{"compound": "amorphous Hf78Sr22 oxide", "method": "ML-r²SCAN with HSE06's shift", "remark": "a learned potential made the glass; this method failed a lab check", "estimated E_g (Tauc) [eV]": 5.54}
{"compound": "a-In-Sn-W-O (cation ratio In:Sn:W = 46:40:14)", "method": "ML-r²SCAN with HSE06's shift", "remark": "a learned potential made the glass; this method failed a lab check", "estimated E_g (Tauc) [eV]": 3.01}
{"compound": "amorphous Te85Sr15 oxide", "method": "ML-r²SCAN with HSE06's shift", "remark": "a learned potential made the glass; this method failed a lab check", "estimated E_g (Tauc) [eV]": 3.65}
{"compound": "amorphous Hf59Si34Zr7 oxide", "method": "ML-r²SCAN with HSE06's shift", "remark": "a learned potential made the glass; this method failed a lab check", "estimated E_g (Tauc) [eV]": 5.68}
{"compound": "amorphous Te66W20Mo14 oxide", "method": "ML-r²SCAN with HSE06's shift", "remark": "a learned potential made the glass; this method failed a lab check", "estimated E_g (Tauc) [eV]": 3.48}
{"compound": "amorphous germanium-selenium-sulfur (19 at.% Ge, 15 at.% Se and 66 at.% S)", "method": "ML-r²SCAN with HSE06's shift", "remark": "a learned potential made the glass; this method failed a lab check", "estimated E_g (Tauc) [eV]": 2.25}
{"compound": "amorphous germanium-arsenic-selenium (23 at.% Ge, 4 at.% As and 73 at.% Se)", "method": "ML-r²SCAN with HSE06's shift", "remark": "a learned potential made the glass; this method failed a lab check", "estimated E_g (Tauc) [eV]": 1.75}
{"compound": "strontium-silicon metallic glass (95 at.% Sr and 5 at.% Si)", "method": "ML-r²SCAN with HSE06's shift", "remark": "a learned potential made the glass; this method failed a lab check", "estimated E_g (Tauc) [eV]": 1.95}
{"compound": "amorphous Ge47S18Te17Se18", "method": "ML-r²SCAN with HSE06's shift", "remark": "a learned potential made the glass; this method failed a lab check", "estimated E_g (Tauc) [eV]": 0.72}
{"compound": "a-Si₃₂.₅Ca₁₂O₁₂.₈N₄₂.₈", "method": "ML-r²SCAN with HSE06's shift", "remark": "a learned potential made the glass; this method failed a lab check", "estimated E_g (Tauc) [eV]": 4.62}
{"compound": "amorphous germanium-antimony-tellurium-sulfur (16 at.% Ge, 7 at.% Sb, 28 at.% Te and 49 at.% S)", "method": "ML-r²SCAN with HSE06's shift", "remark": "a learned potential made the glass; this method failed a lab check", "estimated E_g (Tauc) [eV]": 1.17}
{"compound": "a-Ti₂₁.₈Si₁₆.₅O₃₂.₁N₂₉.₆", "method": "ML-r²SCAN with HSE06's shift", "remark": "a learned potential made the glass; this method failed a lab check", "estimated E_g (Tauc) [eV]": 3.23}
{"compound": "a-Si₂₄.₇Y₁₁.₂Al₁.₅O₅₀.₇N₁₁.₉", "method": "ML-r²SCAN with HSE06's shift", "remark": "a learned potential made the glass; this method failed a lab check", "estimated E_g (Tauc) [eV]": 5.30}
{"compound": "a-Te-Ta-Al-O (cation ratio Te:Ta:Al = 61:25:14)", "method": "ML-r²SCAN with HSE06's shift", "remark": "a learned potential made the glass; this method failed a lab check", "estimated E_g (Tauc) [eV]": 3.84}
{"compound": "amorphous arsenic-phosphorus-tellurium (6 at.% As, 65 at.% P and 29 at.% Te)", "method": "ML-r²SCAN with HSE06's shift", "remark": "a learned potential made the glass; this method failed a lab check", "estimated E_g (Tauc) [eV]": 0.67}
{"compound": "amorphous Si34S37Ba21Sb8", "method": "ML-r²SCAN with HSE06's shift", "remark": "a learned potential made the glass; this method failed a lab check", "estimated E_g (Tauc) [eV]": 1.93}
{"compound": "a-Te-Ta-Bi-O (cation ratio Te:Ta:Bi = 58:32:10)", "method": "ML-r²SCAN with HSE06's shift", "remark": "a learned potential made the glass; this method failed a lab check", "estimated E_g (Tauc) [eV]": 3.78}
{"compound": "a-Zr-Ta-Ge-O (cation ratio Zr:Ta:Ge = 40:31:29)", "method": "ML-r²SCAN with HSE06's shift", "remark": "a learned potential made the glass; this method failed a lab check", "estimated E_g (Tauc) [eV]": 5.00}
{"compound": "a-Si₂₄.₅Y₁₃.₆Al₂O₃₄.₇N₂₅.₁", "method": "ML-r²SCAN with HSE06's shift", "remark": "a learned potential made the glass; this method failed a lab check", "estimated E_g (Tauc) [eV]": 4.65}
{"compound": "a-Hf-Al-Y-Si-O (cation ratio Hf:Al:Y:Si = 40:24:24:12)", "method": "ML-r²SCAN with HSE06's shift", "remark": "a learned potential made the glass; this method failed a lab check", "estimated E_g (Tauc) [eV]": 5.77}
{"compound": "amorphous gallium-germanium-arsenic-selenium (33 at.% Ga, 18 at.% Ge, 16 at.% As and 33 at.% Se)", "method": "ML-r²SCAN with HSE06's shift", "remark": "a learned potential made the glass; this method failed a lab check", "estimated E_g (Tauc) [eV]": 1.00}
{"compound": "a-Ti-Ta-O (cation ratio Ti:Ta = 74:26)", "method": "ML-r²SCAN with HSE06's shift", "remark": "a learned potential made the glass; this method failed a lab check", "estimated E_g (Tauc) [eV]": 4.11}
{"compound": "a-Al-Zr-Pb-O (cation ratio Al:Zr:Pb = 39:36:25)", "method": "ML-r²SCAN with HSE06's shift", "remark": "a learned potential made the glass; this method failed a lab check", "estimated E_g (Tauc) [eV]": 3.92}
{"compound": "amorphous Zr55Si45 oxide", "method": "ML-r²SCAN with HSE06's shift", "remark": "a learned potential made the glass; this method failed a lab check", "estimated E_g (Tauc) [eV]": 5.48}
{"compound": "amorphous lanthanum-antimony-boron-selenium (6 at.% La, 13 at.% Sb, 37 at.% B and 44 at.% Se)", "method": "ML-r²SCAN with HSE06's shift", "remark": "a learned potential made the glass; this method failed a lab check", "estimated E_g (Tauc) [eV]": 1.68}
{"compound": "amorphous Sn50Si39W11 oxide", "method": "ML-r²SCAN with HSE06's shift", "remark": "a learned potential made the glass; this method failed a lab check", "estimated E_g (Tauc) [eV]": 3.78}
{"compound": "a-Si-B-In-La-O (cation ratio Si:B:In:La = 39:24:23:14)", "method": "ML-r²SCAN with HSE06's shift", "remark": "a learned potential made the glass; this method failed a lab check", "estimated E_g (Tauc) [eV]": 5.01}
{"compound": "amorphous Ba-doped Al₂O₃ (6 cation % Ba)", "method": "ML-r²SCAN with HSE06's shift", "remark": "a learned potential made the glass; this method failed a lab check", "estimated E_g (Tauc) [eV]": 5.62}
{"compound": "amorphous Se69La31 oxide", "method": "ML-r²SCAN with HSE06's shift", "remark": "a learned potential made the glass; this method failed a lab check", "estimated E_g (Tauc) [eV]": 4.79}
{"compound": "a-Hf-Si-Al-O (cation ratio Hf:Si:Al = 41:38:21)", "method": "ML-r²SCAN with HSE06's shift", "remark": "a learned potential made the glass; this method failed a lab check", "estimated E_g (Tauc) [eV]": 5.96}
{"compound": "amorphous Si53Fe47 oxide", "method": "ML-r²SCAN with HSE06's shift", "remark": "a learned potential made the glass; this method failed a lab check", "estimated E_g (Tauc) [eV]": 4.49}
{"compound": "amorphous Co89Si11 oxide", "method": "ML-r²SCAN with HSE06's shift", "remark": "a learned potential made the glass; this method failed a lab check", "estimated E_g (Tauc) [eV]": 3.73}